| Compound | Symmetry | Case | Theory | Remark | Result |
|---|---|---|---|---|---|
| SrIn4Hg6Te12S2 | No. 12 | - | ML-r2SCAN+rVV10 | - | compression modulus 27.9 GPa |
| Ba2BiSbO6 | No. 12 | N substituting for O (N_O) | ML-r2SCAN with HSE06 band edges | further charges may be stable | trap level E_t − E_v (0/−) 0.63 eV |
| nickel indium arsenide (Ni2InAs) | No. 57 | (1 0 0) facet | ML-r2SCAN | - | WF 4.57 eV |
| glassy silicon lanthanum aluminum oxide (La/(Si+La+Al) = 0.23, Al/(Si+La+Al) = 0.15) | - | - | ML-r2SCAN+rVV10 | a learned potential made the glass | modulus of elasticity in tension 73 GPa |
| Ta3AlO | Cmcm | - | ML-r2SCAN+rVV10 | - | compression modulus 219 GPa |
| Sr2Mn3TeWO11 | No. 14 | - | ML-r2SCAN+U | - | effective mass (holes) 8.7 mₑ |
| lithium zinc aluminum telluride (LiZn2AlTe4) | No. 121 | N substituting for Te (N_Te) | ML-HSE06 | further charges may be stable | trap level E_t − E_v (0/−) 0.19 eV |
| chromium nickel phosphide (CrNiP) | No. 62 | (1 0 0) facet | ML-PBEsol | - | surface energy per unit area 2.30 J m-2 |